# Surrogate-model predictions (not simulated directly)

1. melt-quenched amorphous Zn0.56In0.27Si0.17O1.305: ML-r2SCAN (remark: a learned potential made the glass) static dielectric constant ε_0 12
2. melt-quenched amorphous Hf0.6Zr0.28Al0.12OxNy (N/(N+O) = 0.65): ML-r2SCAN (remark: a learned potential made the glass) static dielectric constant ε_0 26
3. amorphous Si62Al38 oxynitride with 24% N: ML-r2SCAN (remark: a learned potential made the glass) static dielectric constant ε_0 6.5
4. melt-quenched amorphous Si0.85B0.08Zr0.07OxNy (N/(N+O) = 0.29): ML-r2SCAN (remark: a learned potential made the glass) static dielectric constant ε_0 5.6
5. melt-quenched amorphous In23Se52Ta25: ML-r2SCAN (remark: a learned potential made the glass) static dielectric constant ε_0 22
6. melt-quenched amorphous Ti0.79B0.21OxNy (N/(N+O) = 0.47): ML-r2SCAN (remark: a learned potential made the glass) static dielectric constant ε_0 28
7. melt-quenched amorphous Te0.73Al0.27O1.865: ML-r2SCAN (remark: a learned potential made the glass) static dielectric constant ε_0 16
8. melt-quenched amorphous Hf0.52Zr0.25Al0.23O1.885: ML-r2SCAN (remark: a learned potential made the glass) static dielectric constant ε_0 18
9. melt-quenched amorphous Sb35Se59Te6: ML-r2SCAN (remark: a learned potential made the glass) static dielectric constant ε_0 30
10. melt-quenched amorphous Al0.69Mg0.14Hf0.13Si0.04OxNy (N/(N+O) = 0.28): ML-r2SCAN (remark: a learned potential made the glass) static dielectric constant ε_0 11
11. melt-quenched amorphous Ge55S15Sb13Te17: ML-r2SCAN (remark: a learned potential made the glass) static dielectric constant ε_0 27
12. amorphous W63Ir25C12 at 2.881 g/cm³: ML-r2SCAN (remark: a learned potential made the glass) static dielectric constant ε_0 17
13. melt-quenched amorphous Zr0.66W0.34O2.34: ML-r2SCAN (remark: a learned potential made the glass) static dielectric constant ε_0 18
14. amorphous Ta48Hf38K14 oxide: ML-r2SCAN (remark: a learned potential made the glass) static dielectric constant ε_0 17
15. amorphous Bi51Sn27Ni22 oxide: ML-r2SCAN (remark: a learned potential made the glass) static dielectric constant ε_0 21
16. melt-quenched amorphous Zn0.77Ga0.21W0.02O1.145: ML-r2SCAN (remark: a learned potential made the glass) static dielectric constant ε_0 13
17. amorphous Si69Ni25B6 at 2.474 g/cm³: ML-r2SCAN (remark: a learned potential made the glass) static dielectric constant ε_0 19
18. melt-quenched amorphous Hf0.77W0.14Si0.09O2.14: ML-r2SCAN (remark: a learned potential made the glass) static dielectric constant ε_0 15
19. amorphous As28Te72: ML-r2SCAN (remark: a learned potential made the glass) static dielectric constant ε_0 30
20. melt-quenched amorphous Si0.7Ca0.3O1.7: ML-r2SCAN (remark: a learned potential made the glass) static dielectric constant ε_0 6.6
21. melt-quenched amorphous Hf0.7Si0.27P0.03O2.015: ML-r2SCAN (remark: a learned potential made the glass) static dielectric constant ε_0 13
22. amorphous Si63Nb21Ge16 oxide: ML-r2SCAN (remark: a learned potential made the glass) static dielectric constant ε_0 5.7
23. amorphous B50Co39Si11 oxide: ML-r2SCAN (remark: a learned potential made the glass) static dielectric constant ε_0 6.5
24. melt-quenched amorphous In0.78Mg0.2Sn0.02O1.41: ML-r2SCAN (remark: a learned potential made the glass) static dielectric constant ε_0 15